Compound, Space group, Functional, Imaginary part of the interband dielectric function at 5 eV
Y₁₂Rh₇Au₇, I4̄3d, ML-r²SCAN, 7.5
ScTi₃GeB₂Rh₂, I4/mmm, ML-r²SCAN, 10
Ca₅Mg₂Pt₃, I2₁3, ML-r²SCAN, 4.0
Cu₃As, Pm3̄m, ML-r²SCAN, 8.1
Sr₂Rh₃ZnGa₄, P4₂mc, ML-r²SCAN, 4.4
Ge₂PdGa₈, P4/mmm, ML-r²SCAN, 4.4
Sc₂TiGaC, P4/mmm, ML-r²SCAN, 8.4
Y2Mg2Au, P4/mbm, ML-r²SCAN, 5.9
Ba₃MgAl₂, P4/mmm, ML-r²SCAN, 2.6
Ge₄GaN₂, Cmcm, ML-r²SCAN, 11
Ag₂Co₂Ni₂InGa, P4̄m2, ML-r²SCAN, 7.1
PtHgBi₂, I4/mmm, ML-r²SCAN+rVV10, 6.0